Estimated by a model fitted to DFT

We ran estimated r2SCAN+rVV10 on trigonal titanium ditelluride (0001)/cubic Mo3Ga(110) and found that its work of separation W_sep is 2.02 J m⁻².
We ran estimated r2SCAN+rVV10 on orthorhombic Nb2B3(010)/tetragonal silver indium sulfide (110) (remark: this method failed a lab check: work of separation) and found that its work of separation W_sep is 2.47 J m⁻².
When Sr(001) on B-ended MgB2(10−14) (aluminium diboride structure) is calculated with estimated r2SCAN+rVV10 (remark: this method has passed no lab check, and failed one on pairs that react), the work of separation W_sep is 1.67 J m⁻².
We ran estimated r2SCAN+rVV10 on orthorhombic thorium disulfide (001)/orthorhombic germanium monosulfide (100) and found that its work of separation W_sep is 0.44 J m⁻².
When orthorhombic palladium monosilicide (101)/hexagonal carbon(0001) is calculated with estimated r2SCAN+rVV10, the work of separation W_sep is 0.39 J m⁻².
We ran estimated r2SCAN+rVV10 on silver(001)/titanium dioxide (110) (brookite type) (remark: this method failed a lab check: a work of adhesion's change between two substrates) and found that its work of separation W_sep is 0.77 J m⁻².
We ran estimated r2SCAN+rVV10 on hexagonal ruthenium(10-11)/orthorhombic TcP3(100) (remark: this method failed a lab check: work of separation) and found that its work of separation W_sep is 3.71 J m⁻².
When β′-NbRu(111)/fcc gold(111) is calculated with estimated r2SCAN+rVV10, the work of separation W_sep is 3.47 J m⁻².
We ran estimated r2SCAN+rVV10 on F-43m TiNiSn(110) on P-43m Cu3TaTe4(110) and found that its work of separation W_sep is 1.31 J m⁻².
We ran estimated r2SCAN+rVV10 on cubic lanthanum monotelluride (100)/cubic lanthanum(111) and found that its work of separation W_sep is 1.21 J m⁻².
When L12 NbRh3(110)/orthorhombic cobalt digermanide (111) is calculated with estimated r2SCAN+rVV10, the work of separation W_sep is 3.87 J m⁻².
We ran estimated r2SCAN+rVV10 on hexagonal gallium nitride (11-20)/ferroelectric orthorhombic zirconia(210) and found that its work of separation W_sep is 1.59 J m⁻².
We ran estimated r2SCAN+rVV10 on C49 zirconium disilicide (021)/rhombohedral germanium telluride (11-20) (remark: this method failed a lab check: work of separation) and found that its work of separation W_sep is 1 J m⁻².
When cubic ZrRh3(100)/tetragonal Ba3TiS5(001) is calculated with estimated r2SCAN+rVV10 (remark: this method failed a lab check: work of separation), the work of separation W_sep is 1.54 J m⁻².
We ran estimated r2SCAN+rVV10 on P213 CoSi(100) on P4/nmm CaHBr(001) (remark: this method failed a lab check: work of separation) and found that its work of separation W_sep is 0.26 J m⁻².
When P4/mmm MnAl(001) on R-3m NaLuS2(0001) is calculated with estimated r2SCAN+rVV10 (remark: this method failed a lab check: work of separation), the work of separation W_sep is 0.4 J m⁻².
When rhombohedral PdCoO2(0001)/CsCl-type SmRh(111) is calculated with estimated r2SCAN+rVV10, the work of separation W_sep is 4.63 J m⁻².
We ran estimated r2SCAN+rVV10 on P6/mmm VB2(10-12) on Fm-3m Th(110) and found that its work of separation W_sep is 3.47 J m⁻².
When orthorhombic CaTi2O4(001)/rhombohedral gallium oxide (10-11) is calculated with estimated r2SCAN+rVV10 (remark: this method failed a lab check: work of separation), the work of separation W_sep is 2.24 J m⁻².
We ran estimated r2SCAN+rVV10 on P4/mmm CoPt(101) on R-3m Sr2NI(10-14) (remark: this method failed a lab check: work of separation) and found that its work of separation W_sep is 1.09 J m⁻².
When Fm-3m YSe(100) on Fd-3m CoCr2O4(100) is calculated with estimated r2SCAN+rVV10 (remark: this method failed a lab check: work of separation), the work of separation W_sep is 3.09 J m⁻².
When R-3m Sr2NBr(0001) on R-3m RbLuS2(0001) is calculated with estimated r2SCAN+rVV10, the work of separation W_sep is 0.26 J m⁻².
When hexagonal zirconium(10-10)/cubic iron monosilicide (100) is calculated with estimated r2SCAN+rVV10 (remark: this method failed a lab check: work of separation), the work of separation W_sep is 4.48 J m⁻².
When tetragonal tantalum phosphide (001)/α-V2C(010) is calculated with estimated r2SCAN+rVV10, the work of separation W_sep is 4.85 J m⁻².
We ran estimated r2SCAN+rVV10 on tetragonal molybdenum disilicide (001)/hexagonal Hf3Al3C5(0001) and found that its work of separation W_sep is 2.94 J m⁻².
When rhombohedral LaCuO2(01-12)/δ-ZnCl2(110) is calculated with estimated r2SCAN+rVV10, the work of separation W_sep is 0.72 J m⁻².
We ran estimated r2SCAN+rVV10 on orthorhombic ditungsten carbide (010)/tetragonal lanthanum copper oxyselenide (101) (remark: this method failed a lab check: work of separation) and found that its work of separation W_sep is 2.13 J m⁻².
When Pm-3m FeNi3(111) on I4/mmm Pa(110) is calculated with estimated r2SCAN+rVV10, the work of separation W_sep is 4.96 J m⁻².
We ran estimated r2SCAN+rVV10 on hexagonal ruthenium(10-11)/orthorhombic Ag3Sn(100) and found that its work of separation W_sep is 3.29 J m⁻².
When C2/c Nb2O5(100) on Pnma K2SO4(100) is calculated with estimated r2SCAN+rVV10, the work of separation W_sep is 0.62 J m⁻².
When C15 YPt2(111)/cubic sodium chloride (100) is calculated with estimated r2SCAN+rVV10 (remark: this method failed a lab check: work of separation), the work of separation W_sep is 0.58 J m⁻².
When cerium(111)/rhombohedral MoB2-structured molybdenum diboride (01−12) is calculated with estimated r2SCAN+rVV10 (remark: this method has passed no lab check, and failed one on pairs that react), the work of separation W_sep is 3.66 J m⁻².